Surrogate-model predictions

Within surrogate r2SCAN+rVV10, P63/mmc V2AlC(0001) on P-3m1 BaMg2P2(0001) (remark: this method failed a lab check: work of separation) is found to have a work of separation of 2.43 J/m².
Within surrogate r2SCAN+rVV10, Fm-3m ScAs(100) on P63/mmc Ti(10-10) is found to have a work of separation of 2.56 J/m².
Pm(0001) on K2Te(111) was studied in surrogate r2SCAN+rVV10 (remark: this method failed a lab check: work of separation), where its work of separation equals 0.53 J/m².
Within surrogate r2SCAN+rVV10, P63/mmc VP(10-10) on R-3 Y6WO12(01-12) (remark: this method failed a lab check: work of separation) is found to have a work of separation of 1.37 J/m².
IrO2(101) on cubic ZnS(110) was studied in surrogate r2SCAN+rVV10 (remark: this method failed a lab check: work of separation), where its work of separation equals 0.91 J/m².
Within surrogate r2SCAN+rVV10, Ti5Si3(10-10) on Cr(110) is found to have a work of separation of 4.16 J/m².
Fddd TiSi2(111) on Fm-3m ErSb(100) was studied in surrogate r2SCAN+rVV10, where its work of separation equals 1.23 J/m².
P-3m1 Ac2O3(0001) on Fm-3m MgS(100) was studied in surrogate r2SCAN+rVV10, where its work of separation equals 1.26 J/m².
Im-3m Mo(110) on P63/mmc Tb(10-11) was studied in surrogate r2SCAN+rVV10, where its work of separation equals 3.23 J/m².
Y2BiO2(103) on RbLuS2(10-14) was studied in surrogate r2SCAN+rVV10 (remark: this method failed a lab check: work of separation), where its work of separation equals 1.16 J/m².
Within surrogate r2SCAN+rVV10, NiSb2(101) on Ta2N(0001) is found to have a work of separation of 3.16 J/m².
Within surrogate r2SCAN+rVV10, ZrPtGe(001) on PtGe2(101) is found to have a work of separation of 2.41 J/m².
KCl(110) on LiO(11-20) was studied in surrogate r2SCAN+rVV10, where its work of separation equals 0.66 J/m².
P4/mmm MnIr(110) on Pm-3m TmAu(110) was studied in surrogate r2SCAN+rVV10, where its work of separation equals 3.34 J/m².
ThP(100) on CoAl(100) was studied in surrogate r2SCAN+rVV10, where its work of separation equals 4.52 J/m².
Re(0001) on ThRh3(100) was studied in surrogate r2SCAN+rVV10, where its work of separation equals 5.03 J/m².